Values estimated by a neural network for known or invented materials.

* ordered Ti$_{0.5}$Zr$_{0.5}$O$_2$ (P$\bar{4}$m2, tetragonal), Ti and Zr on each other's sites, charge: 0: ML-DFT-r2SCAN antisite pair formation energy (nearby sites) 0.20 eV
* Pt$_3$Si$_7$ (Im$\bar{3}$m, cubic), Pt and Si on each other's sites, charge: 0: ML-DFT-r2SCAN antisite pair formation energy (nearby sites) 1.58 eV
* lithium orthotantalate (Li$_3$TaO$_4$) (C2/c, monoclinic), Li and Ta on each other's sites, charge: 0: ML-DFT-r2SCAN antisite pair formation energy (nearby sites) 1.79 eV
* Ti3SiB4 (P-6m2), Ti and B on each other's sites, charge: 0: ML-DFT-r2SCAN antisite pair formation energy (nearby sites) 6.08 eV
* Zn$_4$Sb$_2$O$_9$ (P2$_1$, monoclinic), Sb and Zn on each other's sites, charge: 0: ML-DFT-r2SCAN antisite pair formation energy (nearby sites) 1.18 eV
* ScAgSn (P6$_3$mc, hexagonal), Ag and Sn on each other's sites, charge: 0: ML-DFT-r2SCAN antisite pair formation energy (nearby sites) 1.84 eV
* Ce$_4$CoNi$_4$RhO$_{14}$ (R$\bar{3}$m, rhombohedral), Ce and Ni on each other's sites, charge: 0: ML-r²SCAN+U antisite pair formation energy (nearby sites) 2.25 eV
* inverse spinel cadmium indium sulfide (Imma, orthorhombic), S and In on each other's sites, charge: 0: ML-r²SCAN+rVV10 antisite pair formation energy (nearby sites) 3.88 eV
* Al3Cu3Hg6B4S18 (P-1), Hg and Cu on each other's sites, charge: 0: ML-DFT-r2SCAN antisite pair formation energy (nearby sites) 0.31 eV
* In$_2$WO$_6$ (Pmn2$_1$, orthorhombic), In and W on each other's sites, charge: 0: ML-DFT-r2SCAN antisite pair formation energy (nearby sites) 2.07 eV
* ScSe$_2$Au (P4/mmm, tetragonal), Au and Se on each other's sites, charge: 0: ML-DFT-r2SCAN antisite pair formation energy (nearby sites) 1.92 eV
* Sr$_2$Mg$_3$S$_5$ (Pmn2$_1$, orthorhombic), Mg and Sr on each other's sites, charge: 0: ML-DFT-r2SCAN antisite pair formation energy (nearby sites) 1.00 eV
* copper(II) orthovanadate (Cu$_3$V$_2$O$_8$) (P$\bar{1}$, triclinic), Cu and V on each other's sites, charge: 0: ML-DFT-r2SCAN antisite pair formation energy (nearby sites) 2.80 eV
* C$_{14}$H$_{20}$N$_2$NaO$_2$Bi (Cc, monoclinic), N and O on each other's sites, charge: 0: ML-r²SCAN+rVV10 antisite pair formation energy (nearby sites) 1.39 eV
* CuAsSe$_2$ (I$\bar{4}$2d, tetragonal), As and Cu on each other's sites, charge: 0: ML-DFT-r2SCAN antisite pair formation energy (nearby sites) 1.32 eV
* hetaerolite (zinc manganite), Mn and Zn on each other's sites, charge: 0: ML-r²SCAN+U antisite pair formation energy (nearby sites) 0.96 eV
* Ca$_2$Se$_3$O$_8$ (P6$_3$mc, hexagonal), Ca and Se on each other's sites, charge: 0: ML-r²SCAN+U antisite pair formation energy (nearby sites) 2.13 eV
* Ge3HfO8 (P3221), Ge and Hf on each other's sites, charge: 0: ML-DFT-r2SCAN antisite pair formation energy (nearby sites) 1.49 eV
* BaCu4In (P-6m2), Cu and In on each other's sites, charge: 0: ML-DFT-r2SCAN antisite pair formation energy (nearby sites) 0.38 eV
* MnSc$_3$ (Pm$\bar{3}$m, cubic), Sc and Mn on each other's sites, charge: 0: ML-DFT-r2SCAN antisite pair formation energy (nearby sites) 0.94 eV
* La$_3$BeCrS$_7$ (P4$_1$22, tetragonal), La and S on each other's sites, charge: 0: ML-r²SCAN+rVV10 antisite pair formation energy (nearby sites) 7.21 eV
* CuMgMo$_2$N$_3$ (P$\bar{3}$m1, trigonal), Cu and Mg on each other's sites, charge: 0: ML-DFT-r2SCAN antisite pair formation energy (nearby sites) 2.02 eV
* Ti$_2$Mo$_2$Mn (R$\bar{3}$m, rhombohedral), Mn and Mo on each other's sites, charge: 0: ML-DFT-r2SCAN antisite pair formation energy (nearby sites) 0.05 eV
* Al$_5$ZnGeC (I$\bar{4}$m2, tetragonal), Al and Zn on each other's sites, charge: 0: ML-DFT-r2SCAN antisite pair formation energy (nearby sites) 0.32 eV